Estimates for ideal, clean interfaces

At the ML-r2SCAN+rVV10 level, P-3m1 Ta2C(01-11) on Pm-3m LuMg(100) shows an ideal work of separation of 2.75 J/m².

According to ML-r2SCAN+rVV10, Fm-3m Ir (100) on a P-42<sub>1</sub>m BaS<sub>3</sub> (101) substrate (remark: this method failed a lab check: work of separation) has an ideal work of separation of 2.28 J/m².

According to ML-r2SCAN+rVV10, P4/mmm MnPt(101) on Pnma SnSe(100) (remark: this method failed a lab check: work of separation) has an ideal work of separation of 1.21 J/m².

At the ML-r2SCAN+rVV10 level, P4/nmm HfSiS (001) on a P4<sub>1</sub>2<sub>1</sub>2 SiO<sub>2</sub> (001) substrate (remark: this method failed a lab check: work of separation) shows an ideal work of separation of 1.51 J/m².

According to ML-r2SCAN+rVV10, Zn (0001) on a Sr-terminated SrHfO<sub>3</sub> (010) (orthorhombic perovskite structure) substrate (remark: this method failed a lab check: a work of adhesion's change between two substrates) has an ideal work of separation of 0.94 J/m².

According to ML-r2SCAN+rVV10, Ti (0001) grown on Ag₂BaSnSe₄ (001) (remark: this method failed a lab check: work of separation) has an ideal work of separation of 2.65 J/m².

According to ML-r2SCAN+rVV10, CuAu (101) on a HfC (001) (rock salt structure) substrate (remark: this method has passed no lab check, and failed one on pairs that react) has an ideal work of separation of 2.13 J/m².

According to ML-r2SCAN+rVV10, I-42d ZnSnP<sub>2</sub> (110) on a F-43m TiCoSb (110) substrate has an ideal work of separation of 2.57 J/m².

According to ML-r2SCAN+rVV10, Pa-3 SrN<sub>2</sub>O<sub>6</sub> (100) on an I4/mmm Sr<sub>2</sub>TiO<sub>4</sub> (001) substrate has an ideal work of separation of 0.44 J/m².

At the ML-r2SCAN+rVV10 level, Fm-3m NbC (100) on a Pm-3m ZrRh<sub>3</sub> (110) substrate shows an ideal work of separation of 3.41 J/m².

According to ML-r2SCAN+rVV10, P42/mnm V8N(100) on F-43m GaAs(100) (remark: this method failed a lab check: work of separation) has an ideal work of separation of 3.27 J/m².

At the ML-r2SCAN+rVV10 level, R-3m KSmS2(10-14) on Pm-3m PbTiO3(110) shows an ideal work of separation of 0.94 J/m².

At the ML-r2SCAN+rVV10 level, I-42d ZnGeP<sub>2</sub> (110) on a Fm-3m NaI (110) substrate shows an ideal work of separation of 0.29 J/m².

At the ML-r2SCAN+rVV10 level, Pm-3m ScRh<sub>3</sub> (111) on a P6/mmm YB<sub>2</sub> (11-20) substrate shows an ideal work of separation of 3.65 J/m².

According to ML-r2SCAN+rVV10, P4/mmm TiAl(110) on Pm-3m PrHg(110) has an ideal work of separation of 2.03 J/m².

According to ML-r2SCAN+rVV10, Fm-3m La (111) on a F-43m ZrCoBi (100) substrate (remark: this method failed a lab check: work of separation) has an ideal work of separation of 2.36 J/m².

At the ML-r2SCAN+rVV10 level, Pm-3n Mo3Ge(100) on I-42d SiO2(110) (remark: this method failed a lab check: work of separation) shows an ideal work of separation of 2.93 J/m².

According to ML-r2SCAN+rVV10, P-3m1 BaMg<sub>2</sub>As<sub>2</sub> (0001) on a Fm-3m MgSe (100) substrate has an ideal work of separation of 0.69 J/m².

According to ML-r2SCAN+rVV10, Pm-3m ThTe (110) on a Fddd BaAu<sub>2</sub>P<sub>4</sub> (001) substrate (remark: this method failed a lab check: work of separation) has an ideal work of separation of 2.08 J/m².

According to ML-r2SCAN+rVV10, P63/mmc C(0001) on C2/m In2Ge2O7(010) (remark: this method failed a lab check: work of separation) has an ideal work of separation of 0.34 J/m².

According to ML-r2SCAN+rVV10, Pnma Co<sub>2</sub>Si (100) on an I4<sub>1</sub>/amd MoB (001) substrate has an ideal work of separation of 5.24 J/m².

According to ML-r2SCAN+rVV10, Rh(111) on Sr-ended SrSnO3(010) (orthorhombic perovskite structure) (remark: this method failed a lab check: a work of adhesion's change between two substrates) has an ideal work of separation of 1.1 J/m².

According to ML-r2SCAN+rVV10, P4/mbm Ta<sub>3</sub>B<sub>2</sub> (111) on a P6<sub>3</sub>/mmc PdTe (10-10) substrate has an ideal work of separation of 2.68 J/m².

According to ML-r2SCAN+rVV10, Im-3m Ta (111) on an I4/mcm CoSn<sub>2</sub> (101) substrate has an ideal work of separation of 3.35 J/m².